Estimates for ideal, clean interfaces

1. Ca(111)/rock salt-structured MgO(110): ML-estimated r2SCAN+rVV10 (remark: this method failed a lab check: a work of adhesion's change between two substrates) interface separation energy 1.75 J/m2
2. BaMoO4(001) (I4_1/a)/ZnS(110) (F-43m) interface: ML-estimated r2SCAN+rVV10 work of separation per unit area 0.5 J/m2
3. Ir2P(110) (Fm-3m)/MgSiN2(100) (Pna2_1) interface: ML-estimated r2SCAN+rVV10 (remark: this method failed a lab check: work of separation) work of separation per unit area 2.13 J/m2
4. Hf3AlN(001) (Cmcm)/FeP2(010) (Pnnm) interface: ML-estimated r2SCAN+rVV10 (remark: this method failed a lab check: work of separation) work of separation per unit area 3 J/m2
5. Li(100) (Im-3m)/Ir3Ge7(110) (Im-3m) interface: ML-estimated r2SCAN+rVV10 work of separation per unit area 2.37 J/m2
6. PrCd(111) (Pm-3m)/YScO3(110) (Pnma) interface: ML-estimated r2SCAN+rVV10 (remark: this method failed a lab check: work of separation) work of separation per unit area 1.75 J/m2
7. Nd(0001) (P6_3/mmc)/LuIr2(100) (Fd-3m) interface: ML-estimated r2SCAN+rVV10 work of separation per unit area 3.43 J/m2
8. MoO2(101) (P4_2/mnm)/SrMg2Sb2(0001) (P-3m1) interface: ML-estimated r2SCAN+rVV10 (remark: this method failed a lab check: work of separation) work of separation per unit area 1.34 J/m2
9. Mo5Si3(110) (I4/mcm)/HgCdO2(11-1) (C2/m) interface: ML-estimated r2SCAN+rVV10 (remark: this method failed a lab check: work of separation) work of separation per unit area 2.78 J/m2
10. SrRuO3(010) (Pnma)/In(101) (I4/mmm) interface: ML-estimated r2SCAN+rVV10 work of separation per unit area 1.75 J/m2
11. Pm-3m TmTl(111) on P-1 CaGe2O5(010): ML-estimated r2SCAN+rVV10 (remark: this method failed a lab check: work of separation) work of separation per unit area 2.13 J/m2
12. Te(10-10) (P3_121)/AgAlTe2(101) (I-42d) interface: ML-estimated r2SCAN+rVV10 work of separation per unit area 0.33 J/m2
13. Fe(110) (Im-3m)/TiIr3(110) (Pm-3m) interface: ML-estimated r2SCAN+rVV10 work of separation per unit area 5.09 J/m2
14. CaF2(110) (Fm-3m)/Mg2Si(111) (Fm-3m) interface: ML-estimated r2SCAN+rVV10 work of separation per unit area 0.94 J/m2
15. GdScO3(100) (Pnma)/SrTa2O6(001) (Pnma) interface: ML-estimated r2SCAN+rVV10 work of separation per unit area 1.65 J/m2
16. Cu2HgSiSe4(110) (Pmn2_1)/CaO(100) (Fm-3m) interface: ML-estimated r2SCAN+rVV10 work of separation per unit area 0.42 J/m2